strontium stannate (space group Pnma), hydrogen on the oxygen site | ML-r2SCAN with HSE06 band edges (remark: further charges may be stable) | transition level above valence band (+1/0) 3.46 eV